Estimates for ideal, clean interfaces

| Crystal | Theory | Remark | Work of separation [J/m²] |
|---|---|---|---|
| C (0001) (P63/mmc) grown on Li2Se (111) (Fm-3m) | surrogate r2SCAN+rVV10 | this method failed a lab check: work of separation | 0.28 |
| Ba2ZrO4 (001) (I4/mmm) grown on Ag2SO4 (001) (Fddd) | surrogate r2SCAN+rVV10 | - | 0.88 |